These calculated values have been blurred a little, so none is exact.

Question: For a pair made of substitutional oxygen on the carbon site and substitutional oxygen on the carbon site in 3C-silicon carbide, what is the E$_{bind}$ for neutral defects (> 0 is attractive) in approximate HSE? Answer: 0.9 eV.
Entry for Sn$_{i}$ diffusion in 4H-silicon carbide (P6$_3$mc, no. 186, q = +2): approximate r²SCAN energy barrier for migration within the (0 0 1) plane = 3.42 eV.
The predicted E$_{bind}$ for neutral defects (> 0 is attractive) for C on As's site next to C on As's site in cubic BAs (F-43m), using approximate HSE, is about -0.31 eV.
With exchange and correlation described by approximate r²SCAN, the lowest energy found relative to the nearest-neighbour configuration for defects 3.97 Å apart in charge state -2 for a pair made of substitutional nitrogen on the oxygen site and substitutional nitrogen on the oxygen site in anatase titanium dioxide (I4$_1$/amd, no. 141) (remark: a level of N_O–N_O may be missing) is 0.19 eV.
Our approximate r2SCAN (VASP, relaxed) estimate of the electron injection barrier shift for sample 11 of silicon contacted by amorphous Ti$_{0.50}$Si$_{0.50}$ with the Si atom at site 1 of plane 2 (adjacent to 1 Ti and 4 Si) replaced by B is about 0.0 eV.
In the approximate HSE description of In on Hf's site next to S on O's site in monoclinic HfO2 (P21/c) (remark: a level of In_Hf–S_O may be missing), the E$_{bind}$ for (In$_{Hf}$-S$_{O}$)$^{3+}$ formed from In$_{Hf}^{-}$ + S$_{O}^{4+}$ (> 0 is attractive) is about 1.79 eV.
The segregation energy relative to the bulk obtained with approximate r2SCAN (VASP, relaxed, datasets: semicore) for the Ga impurity occupying the Si site with 1 Ti, 1 Ge and 3 Si neighbours at the interface between Si$_{0.5}$Ge$_{0.5}$ and amorphous Ti$_{0.50}$(Si,Ge)0.50 (plane 1, site 2, wide sample 9) is about -0.44 eV.
With the approximate HSE functional, the metastable E$_{CBM}$ - E(4+/3+) for Hf on La's site next to N on O's site in hexagonal La2O3 (P-3m1) works out to 3.98 eV.
The valence band discontinuity ΔE$_v$ (positive if higher in the first layer) that approximate HSE06 with spin–orbit coupling assigns to the AlGaAs (Al fraction 0.75)–AlGaAs (Al fraction 0.125) heterointerface, strained to Al$_{0.75}$Ga$_{0.25}$As (110) is about -0.15 eV.
Approximate r²SCAN | the AlAs/GaAs(001) heterostructure with an interfacial As atom replaced by Te (1.56·10¹⁴ at./cm²) | ΔE$_{seg}$ (AlAs bulk → interface) | about 0.02 eV
